Estimates, from a fitted model

For each compound: ML-estimated band gap [eV]; ML-estimated volume per atom V₀ [Å³/atom]
Sr3Sn2.5Bi0.5Se8 = 1.4 28.1
Br2Cs5PSe4 = 2.8 39.7
BiKP2Te6 (P21, No. 4) = 0.77 32.8
CuKSe4Sm2 = 1.6 26.3
EuLiPrS3 = 1.8 22.8
KPr2AgSe4 = 1.7 28.0
MoN3Pr = 1.2 12.75
Rb0.96Cs0.04TmS2 = 3.9 26.6